ML-r²SCAN+rVV10 gives Rb3LaAc2Te6 in Pcca a shear modulus of 14.8 GPa.